Estimated by a model fitted to DFT

surrogate HSE06 hybrid DFT gives S_Ge–Nᵢ in diamond-cubic germanium in Fd-3m (remark: shallow levels aren't counted) a (+/0) thermodynamic transition level below the conduction band edge of 0.21 eV. estimated HSE06 hybrid DFT gives Mo_Hf–Zr_Hf in polar orthorhombic hafnium(IV) oxide in Pca2₁ an association energy (positive means attraction) for Mo_Hf²⁻ + Zr_Hf⁰ ⇌ (Mo_Hf–Zr_Hf)²⁻ of 0.06 eV. surrogate HSE06 hybrid DFT predicts that Nb_W–Ta_W in 2H-tungsten(IV) selenide in P6₃/mmc (remark: shallow levels aren't counted) has a (-/2-) thermodynamic transition level above the valence band edge of 0.4 eV. ML-predicted r2SCAN meta-GGA predicts that diffusion of the C_O-V_O complex in tetragonal tin(II) oxide (neutral charge state) has a migration barrier of 1.56 eV. surrogate HSE06 hybrid DFT predicts that Ag_Zn–V_O in wurtzite zinc monoxide (remark: shallow levels aren't counted) has a (2+/+) thermodynamic transition level above the valence band edge of 0.17 eV. surrogate HSE06 hybrid DFT gives Al_Sn–Te_O in rutile tin(IV) oxide in P4₂/mnm (remark: shallow levels aren't counted) a (5+/3+) thermodynamic transition level below the conduction band edge of 1.88 eV. ML-HSE06 hybrid DFT predicts that F_C–O_C in 4H-carborundum in P6₃mc has an association energy (positive means attraction) for E_F = E_v + E_g/2 of 0.03 eV. ML-predicted HSE06 hybrid DFT predicts that Si_W–Y_W in 2H-tungsten(IV) sulfide (remark: shallow levels aren't counted) has a (-/2-) thermodynamic transition level above the valence band edge of 0.77 eV. ML-estimated HSE06 hybrid DFT predicts that Zn_In–V_In in c-diindium trioxide has an association energy (positive means attraction) for neutral pair from neutral constituents of 1.29 eV. ML-predicted HSE06 hybrid DFT predicts that Al_Hf–V_O in monoclinic ordered Hf₀.₅Zr₀.₅O₂ in Pc (alloy in an ordered configuration) has an association energy (positive means attraction) for n-type limit, E_F = E_c of -0.21 eV. estimated HSE06 hybrid DFT gives the complex formed by a strontium dopant on a boron site and vanadium in an interstitial position in zinc-blende boron monoarsenide (remark: shallow levels aren't counted) a (2+/+) thermodynamic transition level above the valence band edge of 0.08 eV. estimated HSE06 hybrid DFT predicts that Si_O–Zr_Ga in β-gallium sesquioxide has an association energy (positive means attraction) for Si_O²⁺ + Zr_Ga⁺ ⇌ (Si_O–Zr_Ga)³⁺ of -0.84 eV.